| Crystal | Space group | Case | Theory | Surface energy σ [J/m^2] |
|---|---|---|---|---|
| Hf6GaSb | Pm-3 | (211) surface | ML-r2SCAN+rVV10 | 1.86 |